Estimates, from a fitted model

Columns: ML-estimated band gap [electron volts]; ML-estimated formation energy [eV atom⁻¹]; ML-estimated static dielectric constant
K3NbSe4: 2.5, -1.25, 8.4
P4/nmm Bi2Se2O: 0.64, -0.66, 149
Ca3Sn0.8Ge0.2Te4: 1.4, -1.37, 30.3
SnAu2S4: 1.3, -0.22, 14.6
K2Ge(PO3)2: 5.6, -2.29, 7.0
RbZnAs: 1.2, -0.54, 10.9
Mn0.96Eu0.04O: 3.5, -2.03, 21.6
RbSbO2: 3.0, -1.65, 8.8